ML-HSE06 predicts that Lu2HgS4 (Fd-3m, no. 227) has a clamped-ion dielectric permittivity ε(∞) of 6.22. ML-HSE06, on the structure from r2SCAN+U gives Sc10Ti8Ni3O32 (Pmmn, no. 59) a clamped-ion dielectric permittivity ε(∞) of 5.03. ML-HSE06 predicts that CdTaF7 (P6_3/mmc, no. 194) has a clamped-ion dielectric permittivity ε(∞) of 2.16. ML-HSE06 predicts that Y3Si6N11 (P4bm) has a clamped-ion dielectric permittivity ε(∞) of 4.59. ML-r2SCAN predicts that Ca6PtO8 (Fm-3m, no. 225) has a clamped-ion dielectric permittivity ε(∞) of 3.74. ML-HSE06 gives Nb20WO53 (P4/m, no. 83) a clamped-ion dielectric permittivity ε(∞) of 4.87. ML-HSE06 predicts that CaSbO3 (P-1, no. 2) has a clamped-ion dielectric permittivity ε(∞) of 4.05. ML-r2SCAN predicts that Mg5GeN4 (Pmmn) has a clamped-ion dielectric permittivity ε(∞) of 6.54. ML-r2SCAN gives KGdI4 (P-1, no. 2) a clamped-ion permittivity ε∞ computed with the r2SCAN functional of 3.73. ML-HSE06 gives Zn2SnTe4 (Pnnn) a clamped-ion dielectric permittivity ε(∞) of 8.6. ML-HSE06 predicts that CaIrHf(PO4)3 (Cc, no. 9) has a clamped-ion dielectric permittivity ε(∞) of 2.98. ML-r2SCAN+U and HSE06 predicts that AlInF6 (R-3) has a clamped-ion dielectric permittivity ε(∞) of 2.05. ML-r2SCAN gives LiAtO3 (P6_3, no. 173) a clamped-ion dielectric permittivity ε(∞) of 4.36. ML-r2SCAN+U and HSE06 gives Ca2FeTaO6 (P2_1/m, no. 11) a clamped-ion dielectric permittivity ε(∞) of 4.60. ML-r2SCAN+U and HSE06 gives BaCrF5 (P212121) a clamped-ion dielectric permittivity ε(∞) of 2.39. ML-r2SCAN predicts that LaBaSr2Mg7Al9P16 (P1, no. 1) has a clamped-ion permittivity ε∞ computed with the r2SCAN functional of 8.3.